Properties predicted by machine learning for real and hypothetical materials (not calculations):

[ML-r²SCAN] nickel (space group P6_3/mmc, hexagonal), dilute Hf solute: heat of solution from its element = -1.05 eV
[ML-r2SCAN, quasi-harmonic to first order] CaYScSe4 (space group Pnma): mean linear thermal expansion at 300 K by r2SCAN = 12.0 10⁻⁶/K